A fitted model's guesses (not first-principles results):

With ML-r2SCAN with HSE06 band edges, we obtain for the ZnTe (001)/Hf$_2$Pd interface (remark: this method failed a lab check) an electron barrier of 1.16 eV.
With ML-r2SCAN with HSE06 band edges, we obtain for the GaP (110)/RuGa interface (remark: this method failed a lab check) an electron barrier of 1.34 eV.
With ML-r2SCAN with HSE06 band edges, we obtain for the Si (111)/Mo$_3$S$_4$ interface (remark: this method failed a lab check) an electron barrier of 0.37 eV.
With ML-r2SCAN with HSE06 band edges, we obtain for the diamond (001)/Mg$_2$Y interface (remark: this method failed a lab check) an electron barrier of 4.34 eV.
Calculations on the β-Ga$_2$O$_3$ (001)/Y$_3$Au$_2$ interface with ML-r2SCAN with HSE06 band edges (remark: this method failed a lab check) yield an electron barrier of -0.07 eV.
Calculations on YNi5 on Si(111), with segregated P with ML-r2SCAN with HSE06 band edges (remark: this method failed a lab check) yield an electron barrier of 0.44 eV.
Calculations on the ZnO (000-1)/Pd$_2$B interface with ML-r2SCAN with HSE06 band edges (remark: this method failed a lab check) yield an electron barrier of 0.22 eV.
With ML-r2SCAN with HSE06 band edges, we obtain for the GaN (10-10)/Fe$_3$Si interface (remark: this method failed a lab check) an electron barrier of 0.95 eV.
Calculations on Sn4As3 on Si(111) with ML-r2SCAN with HSE06 band edges (remark: this method failed a lab check) yield an electron barrier of 0.55 eV.
With ML-r2SCAN with HSE06 band edges, we obtain for Zr3Si2 on N-terminated diamond(111) (remark: this method failed a lab check) an electron barrier of 1.35 eV.
Calculations on the O-terminated diamond (001)/RuB$_2$ interface with ML-r2SCAN with HSE06 band edges (remark: this method failed a lab check) yield an electron barrier of 3.09 eV.
With ML-r2SCAN with HSE06 band edges, we obtain for the 3C-SiC (001)/Yb interface (remark: this method failed a lab check) an electron barrier of 0.45 eV.